Predictions of a model fitted to DFT for known or invented materials.

Calculations on the Al (110)/CsBr (110) interface with ML-r²SCAN+rVV10 with HSE06 band edges (remark: this method failed a lab check) yield an n-type barrier height of 2.2 eV.
With ML-r²SCAN+rVV10 with HSE06 band edges, we obtain for the BiTi$_{8}$O$_{7}$ (010)/TiO$_{2}$ (101) [I4$_{1}$/amd] interface (remark: this method failed a lab check) an n-type barrier height of 0.1 eV.
With ML-r²SCAN+rVV10 with HSE06 band edges, we obtain for the Ho (10$\bar{1}$0)/MgAs$_{4}$ (100) interface (remark: this method failed a lab check; 4f levels left out) an n-type barrier height of 0.6 eV.
Calculations on the Ti$_{2}$GaC (0001)/Bi$_{4}$Si$_{3}$O$_{12}$ (100) interface with ML-r²SCAN+rVV10 with HSE06 band edges (remark: this method failed a lab check) yield an n-type barrier height of 2.3 eV.
With ML-r²SCAN+rVV10 with HSE06 band edges, we obtain for P-31m Ta2N(11-2-1) on F-43m DyNiSb(110) (remark: this method failed a lab check; 4f levels left out) an n-type barrier height of 0.2 eV.
Calculations on P6222 NbSi2(0001) on F-43m GaAs(110) with ML-r²SCAN+rVV10 with HSE06 band edges (remark: this method failed a lab check) yield an n-type barrier height of 0.7 eV.
With ML-r²SCAN+rVV10 with HSE06 band edges, we obtain for the Ir (111)/K$_{2}$Se (111) interface (remark: this method failed a lab check) an n-type barrier height of 1.7 eV.
Calculations on R-3m Ti8C5(0001) on F-43m GaSb(111)A with ML-r²SCAN+rVV10 with HSE06 band edges (remark: this method failed a lab check) yield an n-type barrier height of 0.4 eV.
With ML-r²SCAN+rVV10 with HSE06 band edges, we obtain for the PtCoO$_{2}$ (0001)/hexagonal CuI (0001)A interface (remark: this method failed a lab check) an n-type barrier height of 1.7 eV.
With ML-r²SCAN+rVV10 with HSE06 band edges, we obtain for P63mc Ru7B3(11-20) on Pm-3m KHgF3(110) (remark: this method failed a lab check) an n-type barrier height of 0.4 eV.
Calculations on the WN (0001)/Ga$_{2}$Se$_{3}$ (010) interface with ML-r²SCAN+rVV10 with HSE06 band edges (remark: this method failed a lab check) yield an n-type barrier height of 0.8 eV.
Calculations on the SrTl (110)/RbSmO$_{2}$ (0001) interface with ML-r²SCAN+rVV10 with HSE06 band edges (remark: this method failed a lab check; 4f levels left out) yield an n-type barrier height of 4.2 eV.
Calculations on the Os (0001)/rhombohedral Ga$_{2}$O$_{3}$ (0001) interface with ML-r²SCAN+rVV10 with HSE06 band edges (remark: this method failed a lab check) yield an n-type barrier height of 1.3 eV.
Calculations on the Pt$_{3}$Te$_{4}$ (0001)/BAs (110) interface with ML-r²SCAN+rVV10 with HSE06 band edges (remark: this method failed a lab check) yield an n-type barrier height of 1.3 eV.
Calculations on the ZrB$_{12}$ (110)/Mg$_{3}$Nb$_{6}$O$_{11}$ (11$\bar{2}$0) interface with ML-r²SCAN+rVV10 with HSE06 band edges (remark: this method failed a lab check) yield an n-type barrier height of 0.6 eV.
With ML-r²SCAN+rVV10 with HSE06 band edges, we obtain for the TaS$_{2}$ (0001)/Lu$_{2}$O$_{3}$ (110) interface (remark: this method failed a lab check) an n-type barrier height of 4.4 eV.
Calculations on the LaH$_{2}$ (110)/HgF$_{2}$ (111) interface with ML-r²SCAN+rVV10 with HSE06 band edges (remark: this method failed a lab check) yield an n-type barrier height of -0.2 eV.
Calculations on the ScPt (110)/BaMg$_{2}$Sb$_{2}$ (10$\bar{1}$1) interface with ML-r²SCAN+rVV10 with HSE06 band edges (remark: this method failed a lab check) yield an n-type barrier height of 0.3 eV.
With ML-r²SCAN+rVV10 with HSE06 band edges, we obtain for P213 CoSi(110) on F-43m SiC(110) (remark: this method failed a lab check) an n-type barrier height of 0.6 eV.
With ML-r²SCAN+rVV10 with HSE06 band edges, we obtain for the Ho (0001)/ScPdSb (110) interface (remark: this method failed a lab check; 4f levels left out) an n-type barrier height of 0.4 eV.
With ML-r²SCAN+rVV10 with HSE06 band edges, we obtain for the Nb$_{2}$C (100)/AlN (10$\bar{1}$0) interface (remark: this method failed a lab check) an n-type barrier height of 2.4 eV.
Calculations on the hexagonal C (0001)/SnO$_{2}$ (101) interface, fit 2 with ML-r²SCAN+rVV10 with HSE06 band edges (remark: this method failed a lab check) yield an n-type barrier height of -0.1 eV.
Calculations on the rock-salt NbN (100)/Y$_{2}$Ti$_{2}$O$_{7}$ (100) interface with ML-r²SCAN+rVV10 with HSE06 band edges (remark: this method failed a lab check) yield an n-type barrier height of 0.6 eV.
Calculations on the Tl (10$\bar{1}$0)/BaAgP (10$\bar{1}$0) interface with ML-r²SCAN+rVV10 with HSE06 band edges (remark: this method failed a lab check) yield an n-type barrier height of 0.6 eV.